Compound  Space group  Method  Result
tetragonal Nb2 Pd1 Rh9  P4/mmm  ML-r2SCAN meta-GGA  interband contribution to ε_2 at 0.5 eV 122
Mg2Ge5N8  P-1  ML-r2SCAN meta-GGA  D_calc 4.74 g cm⁻³